Machine-learning estimates, not calculations

When Lu on B's site next to Ta on B's site in h-BN (space group P63/mmc) is calculated with ML-predicted HSE06, the binding energy associated with Lu_B(0) + Ta_B(-2) → Lu_B–Ta_B(-2) is 1.33 eV.

When Bi substituting for Si immediately neighbouring a vacancy left by a missing C atom in 3C-SiC is calculated with estimated HSE06 (remark: shallow levels aren't counted), the (+1/0) level measured from the valence band maximum is 1.85 eV.

When S on O's site next to interstitial Be in monoclinic HfO2 (space group P21/c) is calculated with ML-HSE06 (remark: shallow levels aren't counted), the distance of the +2/0 level below the conduction band is 1.43 eV.

We ran estimated HSE06 on a complex of substitutional B on the Zn sublattice and interstitial O in InGaZnO4 (space group P2/m) (an ordered alloy) and found that its binding energy for E_F pinned at the valence band's top is 0.21 eV.

We ran ML-predicted HSE06 on the first-neighbour pair formed by Ag on the Ga sublattice and S at a site normally held by N in wurtzite GaN and found that its neutral-state association energy is 3.26 eV.

When interstitially diffusing Cd in charge state 0 in Hf0.5Zr0.5O2 in hafnia's polar orthorhombic form, with Hf and Zr in alternate (001) planes is calculated with ML-HSE06, the migration barrier is 1.37 eV.